{"compound": "Ga2Te3", "space_group": "Cc", "method": "ML-HSE06 hybrid DFT", "predicted min. direct gap [eV]": 1.5}